Machine-learning estimates, not calculations

Calculations on tetragonal MoB(001) with a cubic ScPd₃(100) overlayer with surrogate r²SCAN+rVV10 yield a W_sep of 3.82 J m-2.

With surrogate r²SCAN+rVV10, we obtain for the Ni(001)/RuB₂(210) interface (remark: this method has passed no lab check, and failed one on pairs that react) a W_sep of 4.1 J m-2.

With surrogate r²SCAN+rVV10, we obtain for Pnma ZrGe(110) on Pnma FeB(001) a W_sep of 2.55 J m-2.

Calculations on the Ta(110)/NbC(110) interface with surrogate r²SCAN+rVV10 (remark: this method has passed no lab check, and failed one on pairs that react) yield a W_sep of 5.17 J m-2.

Calculations on cubic antiperovskite Ca₃PN(110) with a tetragonal FePd(101) overlayer with surrogate r²SCAN+rVV10 (remark: this method failed a lab check: work of separation) yield a W_sep of 1.34 J m-2.

Calculations on hexagonal Cd(10-11) with a tetragonal Hf₃Si₂(110) overlayer with surrogate r²SCAN+rVV10 yield a W_sep of 2.92 J m-2.

With surrogate r²SCAN+rVV10, we obtain for cubic ZnSe(110) with a cubic ZrRh₃(110) overlayer (remark: this method failed a lab check: work of separation) a W_sep of 2.28 J m-2.

Calculations on the Tl(0001)/Si-terminated RuSi(111) interface with surrogate r²SCAN+rVV10 (remark: this method has passed no lab check, and failed one on pairs that react) yield a W_sep of 1.34 J m-2.

Calculations on NaCl-type InTe(111) with a hexagonal Cr₂AlC(0001) overlayer with surrogate r²SCAN+rVV10 yield a W_sep of 2.58 J m-2.

With surrogate r²SCAN+rVV10, we obtain for Fm-3m Au(111) on Fm-3m K2SiF6(110) (remark: this method failed a lab check: work of separation) a W_sep of 0.31 J m-2.

Calculations on tetragonal Ti₄O₅(001) with a cubic TiN(100) overlayer with surrogate r²SCAN+rVV10 yield a W_sep of 1.59 J m-2.

Calculations on Pnma SrRuO3(010) on Fd-3m Si(110) with surrogate r²SCAN+rVV10 (remark: this method failed a lab check: work of separation) yield a W_sep of 3.17 J m-2.

With surrogate r²SCAN+rVV10, we obtain for antifluorite K₂Te(110) with a trigonal GeO₂(01-11) overlayer a W_sep of 1.24 J m-2.

With surrogate r²SCAN+rVV10, we obtain for tetragonal SnO₂(101) with a cubic Fe(100) overlayer (remark: this method failed a lab check: work of separation) a W_sep of 2.61 J m-2.

With surrogate r²SCAN+rVV10, we obtain for the Pt(001)/Nb-terminated NbB₂(0001) interface (remark: this method has passed no lab check, and failed one on pairs that react) a W_sep of 6.86 J m-2.

With surrogate r²SCAN+rVV10, we obtain for I4/m Ta4N5(100) on Pm-3m Ni3Si(100) a W_sep of 3.41 J m-2.

With surrogate r²SCAN+rVV10, we obtain for tetragonal MgF₂(110) with a rhombohedral Ni₃Se₂(01-12) overlayer (remark: this method failed a lab check: work of separation) a W_sep of 0.25 J m-2.

Calculations on P-62m Pt2Ge(11-21) on Pca21 HfO2(210) with surrogate r²SCAN+rVV10 (remark: this method failed a lab check: work of separation) yield a W_sep of 1.31 J m-2.

With surrogate r²SCAN+rVV10, we obtain for rhombohedral YOF(01-12) with an orthorhombic CuSe₂(001) overlayer (remark: this method failed a lab check: work of separation) a W_sep of 0.46 J m-2.

Calculations on cubic LuMg(110) with a cubic HfW₂(111) overlayer with surrogate r²SCAN+rVV10 yield a W_sep of 3.84 J m-2.

With surrogate r²SCAN+rVV10, we obtain for orthorhombic perovskite NaMgF₃(001) with a MgCu2-type NdPt₂(110) overlayer (remark: this method failed a lab check: work of separation) a W_sep of 1.07 J m-2.

Calculations on the K(110)/RuSi(110) interface with surrogate r²SCAN+rVV10 (remark: this method has passed no lab check, and failed one on pairs that react) yield a W_sep of 1.14 J m-2.

Calculations on rhombohedral RbErS₂(10-11) with a rhombohedral Bi₂Te₃(0001) overlayer with surrogate r²SCAN+rVV10 yield a W_sep of 0.24 J m-2.

With surrogate r²SCAN+rVV10, we obtain for Cu3Au-type HfIr₃(111) with a body-centered tetragonal Pa(110) overlayer a W_sep of 5.35 J m-2.